Machine-learning estimates, not calculations

formula, symmetry, case, method, remark, result
cubic Y2O3, "Ia-3, no. 206", defect pair of Y-site In and Y-site Mn, ML-predicted HSE06, -, "E_bind (In(Y)^0 + Mn(Y)^+1 ⇌ (In(Y)-Mn(Y))^+1, energy released on pairing) 0.19 eV"
alpha-quartz SiO2, "P3_221, no. 154", defect pair of Si-site Fe and Si-site Sc, ML-predicted HSE06, shallow levels aren't counted, (−1/−2) level relative to the valence band maximum 3.68 eV
diamond (C), -, defect pair of an O substitutional and a Se substitutional, ML-predicted HSE06, -, "E_bind (O(C)^0 + Se(C)^+2 ⇌ (O(C)-Se(C))^+2, energy released on pairing) 2.84 eV"
monoclinic ZrO2, "P2_1/c, no. 14", defect pair of Zr-site B and Zr-site In, ML-estimated HSE06, -, "E_bind (neutral pair from neutral constituents, energy released on pairing) 1.22 eV"
Al2O3, C2/m, "Fe migration by the interstitial mechanism, θ-phase, charge +2", surrogate r2SCAN, -, migration barrier 0.57 eV
cubic Sc2O3, "Ia-3, no. 206", defect pair of Sc-site Be and Sc-site Ga, ML-predicted HSE06, -, "E_bind (Fermi level in the middle of the gap, energy released on pairing) 0.23 eV"
diamond cubic Si, Fd-3m, interstitial H next to interstitial Li, ML-estimated HSE06, -, "E_bind (neutral pair from neutral constituents, energy released on pairing) 1.59 eV"
MgO, Fm-3m, interstitial Cu next to interstitial Na, ML-HSE06, -, "E_bind (Cu(i)^+1 + Na(i)^+1 ⇌ (Cu(i)-Na(i))^+2, energy released on pairing) -0.21 eV"
ZrHfO4, "Pc, no. 7", "defect pair of Hf-site K and Hf-site W, compositionally ordered alloy", ML-estimated HSE06, shallow levels aren't counted, (+3/+2) level relative to the valence band maximum 0.61 eV
wurtzite GaN, P63mc, Si on N's site next to Y on Ga's site, surrogate HSE06, -, "E_bind (Si(N)^+5 + Y(Ga)^0 ⇌ (Si(N)-Y(Ga))^+5, energy released on pairing) 1.07 eV"
ferroelectric orthorhombic HfO2, -, defect pair of Hf-site Ag and Hf-site Sc, surrogate HSE06, -, "E_bind (neutral pair from neutral constituents, energy released on pairing) 0.76 eV"
bixbyite In2O3, "Ia-3, no. 206", defect pair of In-site Be and In-site Na, ML-estimated HSE06, -, "E_bind (Be(In)^0 + Na(In)^-1 ⇌ (Be(In)-Na(In))^-1, energy released on pairing) 1.39 eV"
h-BN, -, defect pair of B-site Sn and H at an interstitial site, ML-HSE06, -, "E_bind (neutral pair from neutral constituents, energy released on pairing) 4.19 eV"
HfSiO4, I41/amd, interstitial K next to interstitial O, ML-estimated HSE06, shallow levels aren't counted, (+1/−1) level relative to the valence band maximum 2.6 eV
ZnGaInO4, "P2/m, no. 10", "defect pair of the In vacancy and the Zn vacancy, compositionally ordered alloy", ML-predicted HSE06, shallow levels aren't counted, (−2/−4) level relative to the valence band maximum 2.13 eV
4H-SiC, "P6_3mc, no. 186", "Ti(i) migration, singly positive", ML-predicted HSE06, -, migration barrier 2.97 eV